# Properties predicted by machine learning for real and hypothetical materials

iron silicide (Fe3Si) (space group Pm-3m), Fe/Si site exchange, charge: 0
functional: ML-DFT-r2SCAN
total energy change on exchanging the positions of two nearby atoms: 1.36 eV

SnF4 (space group P1)
functional: ML-r2SCAN+U+rVV10
predicted band gap: 4.19 eV

Lu(OH)2Cl (space group P21/m)
functional: ML-r2SCAN and r2SCAN+rVV10
total (electronic + ionic) dielectric constant: 9.3

Zn4Te3Se (space group P-43m), Ag at the Zn position
functional: an ML model of the study of a defect (r2SCAN+rVV10, against HSE06's band edges, with one trapped carrier's self-interaction removed)
remark: further charges may be stable
defect formation energy at mid-gap under the most favorable growth conditions: 0.09 eV

PbZnAl4O8 (space group P21)
functional: ML-DFT-r2SCAN
bulk modulus B: 85 GPa

Mo3Os contact to GaAs(100)
functional: ML-DFT-r2SCAN
γ_int: 1.41 J/m2

nickel platinum selenide (NiPt2Se3) (space group P-3m1)
functional: ML-DFT-HSE06
predicted band gap: 0.00 eV

β-(In0.125Ga0.875)2O3–β-(Al0.625Ga0.375)2O3 heterointerface, (010) orientation, at the in-plane lattice constant of β-In0.5Ga1.5O3
functional: an ML model of a dielectric-dependent hybrid with spin–orbit coupling
remark: this method failed a lab check
hole barrier from β-In0.25Ga1.75O3 into β-Al1.25Ga0.75O3: 0.02 eV